These calculated values have been blurred a little, so none is exact

Crystal	Space group	Case	Functional	Remark	Result
β-Ga2O3	-	complex of gallium-site silicon and gallium-site hafnium	approximate HSE06	-	binding energy (positive if they attract) (Fermi level at the conduction band's bottom) -0.52 eV
hcp Co	P6_3/mmc, #194	vacancy-assisted diffusion of substitutional vanadium on cobalt sites	approximate r2SCAN	-	migration barrier (in all three dimensions) 0.97 eV
monoclinic ZrO2	P2_1/c, #14	complex of oxygen-site nitrogen and zirconium-site gallium	approximate HSE06	-	binding energy (positive if they attract) (between neutral defects) 2.75 eV
garnet Y3Al5O12	Ia-3d, #230	Cu_i migration, +1 charge state	approximate HSE06	-	migration barrier (in all three dimensions) 0.07 eV
wurtzite GaN	P63mc	Ca on Ga's site next to a vacancy of Ga	approximate HSE06	the host may rearrange around Ca_Ga–v_Ga(0); Ca_Ga–v_Ga can rearrange into a lower defect	binding energy (positive if they attract) (between neutral defects) 2.27 eV
hexagonal BN	-	complex of a vacancy on the nitrogen sublattice and boron-site magnesium	approximate HSE06	-	binding energy (positive if they attract) (Mg_B(-1) + v_N(-1) → Mg_B–v_N(-2)) 2.13 eV
ordered zincblende SiGe	F-43m, #216	B_i migration, -1 charge state	approximate r2SCAN	-	migration barrier (in all three dimensions) 0.52 eV
rhombohedral LiTaO3	R3c, #161	F_i migration, +1 charge state	approximate HSE06	The r2SCAN search in 80 sites also met a path whose top is at only about 2.2 eV; At the highest saddle the closed shell isn't the lowest electronic state	migration barrier (in all three dimensions) 3.02 eV
A-type La2O3	-	lanthanum-site carbon	approximate HSE06	a lower state of C_La(+2) may be missing; C_La can rearrange into a lower defect; the host may rearrange around C_La(+3)	transition level below conduction band (+3/+2) 4.75 eV
AlN	-	Pt_i migration, neutral	approximate r2SCAN	-	migration barrier (within the (0 0 1) plane) 1.56 eV
zincblende BAs	F-43m, #216	vacancy-assisted diffusion of substitutional zirconium on boron sites, -2 charge state	approximate r2SCAN	-	migration barrier (in all three dimensions) 2.79 eV
InGaZnO4	P2/m	Sn on Ga's site next to W on In's site, an ordered alloy	approximate HSE06	Sn_Ga–W_In(+4) can rearrange into a lower defect; Sn_Ga–W_In(+4) may not be converged; Sn_Ga–W_In(+3) can rearrange into a lower defect	transition level above valence band (+4/+3) 2.01 eV
Sc2O3	Ia-3	Au migration by the interstitial mechanism, bixbyite, charge +1	approximate r2SCAN	-	migration barrier (in all three dimensions) 1.62 eV
α-Al2O3	R-3c	C on Al's site next to Si on Al's site	approximate HSE06	-	binding energy (positive if they attract) (C_Al(+2) + Si_Al(+1) → C_Al–Si_Al(+3)) -0.26 eV
cubic Y2O3	-	complex of yttrium-site zirconium and yttrium-site silicon	approximate HSE06	-	binding energy (positive if they attract) (between neutral defects) 1.51 eV
TiO2	P42/mnm	Na migration by the interstitial mechanism, rutile, charge +1	approximate r2SCAN	-	migration barrier (along [0 0 1]) 0.04 eV
zinc-blende GaAs	F-43m	Si on Ga's site next to a vacancy of Ga	approximate HSE06	v_Ga can rearrange into a lower defect	binding energy (positive if they attract) (between neutral defects) 1.67 eV
4H-SiC	-	complex of an interstitial hydrogen atom and silicon-site vanadium	approximate HSE06	-	transition level above valence band (+1/0) 1.37 eV
bulk 2H-WSe2	P6_3/mmc, #194	Ti_i migration, +2 charge state, unpaired electrons: 2	approximate HSE06	r2SCAN's barrier changed by -0.13 eV from the smaller supercell to the larger, so it may not be converged in the cell's size	migration barrier (within the (0 0 1) plane) 0.88 eV
Ni	-	vacancy-assisted diffusion of substitutional tin on nickel sites	approximate r2SCAN	-	migration barrier (in all three dimensions) 1.3 eV
monoclinic HfO2	P21/c	Nb on Hf's site next to interstitial O	approximate HSE06	the host may rearrange around Nb_Hf–O_i(-3)	binding energy (positive if they attract) (Nb_Hf(-1) + O_i(-2) → Nb_Hf–O_i(-3)) 0.3 eV
ZnO	-	complex of zinc-site silicon and zinc-site silicon	approximate HSE06	Si_Zn–Si_Zn(+4) may not be converged	binding energy (positive if they attract) (Fermi level at the valence band's top) -2 eV
α-quartz SiO2	-	complex of silicon-site tin and silicon-site gallium	approximate HSE06	-	transition level above valence band (0/-1) 1.58 eV
orthorhombic YF3	Pnma, #62	Zn_i migration, +2 charge state	approximate r2SCAN	-	migration barrier (along [0 1 0]) 1.67 eV